Approximate values from a learned model for known or invented materials (not first-principles results)

With ML-r2SCAN+U, we obtain for Tl2WF6 [P2_1/c] a pressure coefficient of the band gap dE_g/dP of -27 meV/GPa.

Calculations on GeSi2P4 [I-42m] with ML-r²SCAN yield a pressure coefficient of the band gap dE_g/dP of -43 meV/GPa.

Calculations on CaAl4O7 [Pmn2_1] with ML-r²SCAN yield a pressure coefficient of the band gap dE_g/dP of 68 meV/GPa.

Calculations on Ca2FeHoO5 [Ima2] with ML-r2SCAN+U (remark: 4f levels left out) yield a pressure coefficient of the band gap dE_g/dP of -14 meV/GPa.

Calculations on CsNd2NbO6 [C2/m] with ML-r²SCAN (remark: 4f levels left out) yield a pressure coefficient of the band gap dE_g/dP of 10 meV/GPa.

Calculations on C6H5Cl3S [P-1] with ML-r2SCAN+rVV10 yield a pressure coefficient of the band gap dE_g/dP of -95 meV/GPa.

With ML-r²SCAN, we obtain for LiZnPO4 [R3] a pressure coefficient of the band gap dE_g/dP of 44 meV/GPa.

Calculations on LaTiTaO6 [P-31m] with ML-r²SCAN yield a pressure coefficient of the band gap dE_g/dP of 11 meV/GPa.